Machine-learned estimates follow: all values approximate what the named method would give, and none is a calculation or measurement. Some random noise has been added.

The estimated r2SCAN prediction for the dopant segregation energy of the C interstitial at the boundary between Ge(111) and a film of NiSi (remark: an idealized interface) is about -1.7 eV.
For reference, the estimated HSE06 Eb for neutral pair from neutral constituents (energy cost of separating the pair) for the complex formed by the Nb interstitial and the Ni interstitial in Ge is about 0.97 eV.
In the case of the Ag interstitial paired with the F interstitial in diamond cubic elemental silicon (Fd-3m, #227), the binding energy of the complex (neutral pair from neutral constituents, > 0 is attractive) from estimated HSE06 is about 1.0 eV.
In the case of Ta on Si's site next to Y on Si's site in diamond cubic Si (Fd-3m), the complex binding energy for neutral defects (positive means attraction) from estimated HSE06 is about 3.88 eV.
For the complex formed by a vacant O site and Cr substituting for Zr in zircon (ZrSiO4), the binding energy (positive if they attract) (between neutral defects) at the estimated HSE06 level of theory is 3.6 eV.
In this work, the interfacial work of separation (both surfaces relaxed, impurity retained by the one that binds it more strongly) for the Al3Sc(111)/TiSi2(001) (C49 structure) interface with 10.5 atoms of B per square nanometre (remark: not checked against measurements) at the estimated r2SCAN level is 2.18 J/m2.
Estimated r2SCAN puts the energy of segregation (dopant at the optimal interface site minus dopant in the semiconductor) for a single Ru interstitial in the interfacial region of a-In0.9P0.1O1.6/Si(001) (remark: an idealized interface; a learned potential made the glass) at about 0.1 eV.
With estimated HSE06, the full dissociation energy (cost of separating the cluster into a vacancy and individual dopants, all neutral) for a complex of one vacancy and one Be and one B on adjoining lattice sites in diamond cubic Si (Fd-3m) is 2.2 eV.
The table lists the estimated r2SCAN interfacial dopant segregation energy for an interstitial Cu atom at the boundary between Si(001) and a film of a-In0.9P0.1O1.6 (remark: an idealized interface; a learned potential made the glass) as about -0.5 eV.
The table lists the estimated HSE06 E_bind (energy released on pairing) for neutral defects for Br on Si's site next to S on Ge's site in zinc-blende SiGe (F-43m, an ordered alloy) as about 2.4 eV.
The interface segregation energy (lowest-energy interface site minus semiconductor bulk site) for substitutional Mg at an interface site in the Rh2Sb/Si(001) stack (remark: an idealized interface), according to estimated r2SCAN, is about -3.1 eV.
With exchange and correlation described by estimated HSE06, the binding energy (cost of moving the two defects far apart, all species neutral) for the first-neighbour pair formed by one Ti atom adsorbed on the sheet and substitutional F on the S site in MoS2 monolayer is 3.3 eV.
At the estimated HSE06 level, the binding energy (positive if they attract) (between neutral defects) for As on Ge's site next to interstitial Nb in diamond-cubic Ge (Fd-3m) is about 0.7 eV.
The estimated HSE06 prediction for the interstitial trapping energy (energy before capture minus energy after, neutral charge states throughout) of a single Mn interstitial bound to a complex of one vacancy and one Al on adjoining lattice sites in Si (silicon) is 2.37 eV.
Here the dopant segregation energy (positive if the dopant prefers the semiconductor interior to every interface site) for the Li interstitial at the interface that Si(111) forms with ZrIr3 (remark: an idealized interface) is given by estimated r2SCAN as about -1.2 eV.
System: the In_Ge substitutional defect at an interface site in the Lu5Si3/Ge(001) stack (remark: an idealized interface); functional: estimated r2SCAN; bulk-to-interface segregation energy: -0.9 eV.
In the case of substitutional niobium next to the tantalum interstitial in Ge, the binding energy (positive if they attract) (between neutral defects) from estimated HSE06 is 1.73 eV.
At the estimated HSE06 level, the Eb for neutral pair from neutral constituents (energy released on pairing) for a Be–C defect pair (Be(Ge)–C(Ge)) in zinc-blende Si0.5Ge0.5 (ordered alloy structure) is -0.1 eV.
